crystal & method & remark & effective workfunction Φ$_{eff}$ [eV] \\
\hline
Tc on amorphous ZrO2 with 2 O/nm² between them & ML-DFT-r2SCAN & a learned potential made the glass; this method failed a lab check & 4.33 \\
largely disordered Al$_3$Ru/a-ZrO$_2$ & ML-DFT-r2SCAN & a learned potential made the glass; this method failed a lab check & 3.61 \\
Ru$_3$Zn/a-HfO$_2$ & ML-DFT-r2SCAN & a learned potential made the glass; this method failed a lab check & 4.18 \\
crystalline Cd3W on amorphous SiO2 & ML-DFT-r2SCAN & a learned potential made the glass; this method failed a lab check & 3.90 \\
RuV/a-ZrO$_2$ & ML-DFT-r2SCAN & a learned potential made the glass; this method failed a lab check & 4.14 \\
Hf$_3$Ta/a-HfO$_2$ & ML-DFT-r2SCAN & a learned potential made the glass; this method failed a lab check & 3.52 \\
crystalline Ru$_3$Zr/a-HfO$_2$, interfacial oxygen 4.5 nm⁻² & ML-DFT-r2SCAN & a learned potential made the glass; this method failed a lab check & 4.38 \\
Re$_3$Lu/a-SiO$_2$ & ML-DFT-r2SCAN & a learned potential made the glass; this method failed a lab check & 3.49 \\
CoLa/a-HfO$_2$, interfacial oxygen 4.5 nm⁻² & ML-DFT-r2SCAN & a learned potential made the glass; this method failed a lab check & 3.36 \\
crystalline Ti$_3$YN$_4$/a-Al$_2$O$_3$ & ML-DFT-r2SCAN & a learned potential made the glass; this method failed a lab check & 3.22 \\
crystalline Co3RhC4 on amorphous ZrO2 & ML-DFT-r2SCAN & a learned potential made the glass; this method failed a lab check & 4.23 \\
crystalline Zr3MoN4 on amorphous ZrO2 with 4.5 O/nm² between them & ML-DFT-r2SCAN & a learned potential made the glass; this method failed a lab check & 4.23 \\